V3Mg gate on amorphous ZrO2 by ML-r2SCAN (remark: a learned potential made the glass; this method failed a lab check) => effective metal work function 3.62 eV
crystalline IrTiC2 gate on amorphous ZrO2, interfacial oxygen 7 nm⁻² by ML-r2SCAN (remark: a learned potential made the glass; this method failed a lab check) => effective metal work function 4.23 eV
Sb3C gate on amorphous HfO2 by ML-r2SCAN (remark: a learned potential made the glass; this method failed a lab check) => effective metal work function 4.44 eV
Rh3Mn gate on amorphous SiO2 by ML-r2SCAN (remark: a learned potential made the glass; this method failed a lab check) => effective metal work function 4.57 eV
crystalline Nb3HfC4 gate on amorphous Al2O3 by ML-r2SCAN (remark: a learned potential made the glass; this method failed a lab check) => effective metal work function 3.99 eV
crystalline VN on amorphous Al2O3 with 4.5 O/nm² between them by ML-r2SCAN (remark: a learned potential made the glass; this method failed a lab check) => effective metal work function 5.59 eV
Hf3Mn gate on amorphous ZrO2 by ML-r2SCAN (remark: a learned potential made the glass; this method failed a lab check) => effective metal work function 3.70 eV
TaZr gate on amorphous Al2O3 by ML-r2SCAN (remark: a learned potential made the glass; this method failed a lab check) => effective metal work function 3.71 eV
largely disordered Au3Ca gate on amorphous Al2O3 by ML-r2SCAN (remark: a learned potential made the glass; this method failed a lab check) => effective metal work function 3.98 eV
crystalline Zr3HfC4 gate on amorphous Al2O3 by ML-r2SCAN (remark: a learned potential made the glass; this method failed a lab check) => effective metal work function 4.50 eV
Pt3V gate on amorphous Al2O3, interfacial oxygen 4.5 nm⁻² by ML-r2SCAN (remark: a learned potential made the glass; this method failed a lab check) => effective metal work function 5.75 eV
Mn3Pt gate on amorphous HfO2 by ML-r2SCAN (remark: a learned potential made the glass; this method failed a lab check) => effective metal work function 4.29 eV
AgZr gate on amorphous HfO2 by ML-r2SCAN (remark: a learned potential made the glass; this method failed a lab check) => effective metal work function 3.58 eV
Mo gate on amorphous HfSiO4, interfacial oxygen 7 nm⁻² by ML-r2SCAN (remark: a learned potential made the glass; this method failed a lab check) => effective metal work function 4.74 eV
crystalline Ta3Tc on amorphous ZrO2 by ML-r2SCAN (remark: a learned potential made the glass; this method failed a lab check) => effective metal work function 3.77 eV
CrSi3 gate on amorphous HfSiO4, interfacial oxygen 2 nm⁻² by ML-r2SCAN (remark: a learned potential made the glass; this method failed a lab check) => effective metal work function 4.50 eV
Au3Ga gate on amorphous ZrO2, interfacial oxygen 7 nm⁻² by ML-r2SCAN (remark: a learned potential made the glass; this method failed a lab check) => effective metal work function 5.42 eV
ReZr gate on amorphous HfO2, interfacial oxygen 4.5 nm⁻² by ML-r2SCAN (remark: a learned potential made the glass; this method failed a lab check) => effective metal work function 3.67 eV
crystalline HfZr on amorphous HfSiO4 with 7 O/nm² between them by ML-r2SCAN (remark: a learned potential made the glass; this method failed a lab check) => effective metal work function 3.87 eV
Ru3Sc gate on amorphous ZrO2 by ML-r2SCAN (remark: a learned potential made the glass; this method failed a lab check) => effective metal work function 4.02 eV
TaV gate on amorphous ZrO2 by ML-r2SCAN (remark: a learned potential made the glass; this method failed a lab check) => effective metal work function 3.90 eV
Sb3Pb gate on amorphous ZrO2 by ML-r2SCAN (remark: a learned potential made the glass; this method failed a lab check) => effective metal work function 4.42 eV
Sb3Cr gate on amorphous SiO2 by ML-r2SCAN (remark: a learned potential made the glass; this method failed a lab check) => effective metal work function 4.36 eV
IrTc on amorphous ZrO2 by ML-r2SCAN (remark: a learned potential made the glass; this method failed a lab check) => effective metal work function 4.51 eV
Pt3Sn gate on amorphous ZrO2 by ML-r2SCAN (remark: a learned potential made the glass; this method failed a lab check) => effective metal work function 4.78 eV
TaCa3 on amorphous ZrO2 by ML-r2SCAN (remark: a learned potential made the glass; this method failed a lab check) => effective metal work function 3.54 eV
C3Cu gate on amorphous SiO2 by ML-r2SCAN (remark: a learned potential made the glass; this method failed a lab check) => effective metal work function 4.07 eV
crystalline Rh3Cd on amorphous Al2O3 with 4.5 O/nm² between them by ML-r2SCAN (remark: a learned potential made the glass; this method failed a lab check) => effective metal work function 5.72 eV
crystalline Ru3MoN4 on amorphous HfSiO4 by ML-r2SCAN (remark: a learned potential made the glass; this method failed a lab check) => effective metal work function 4.54 eV
V3Pd gate on amorphous Al2O3 by ML-r2SCAN (remark: a learned potential made the glass; this method failed a lab check) => effective metal work function 4.14 eV
largely disordered Tl3Ta gate on amorphous SiO2 by ML-r2SCAN (remark: a learned potential made the glass; this method failed a lab check) => effective metal work function 3.79 eV
PtTi gate on amorphous HfO2 by ML-r2SCAN (remark: a learned potential made the glass; this method failed a lab check) => effective metal work function 3.77 eV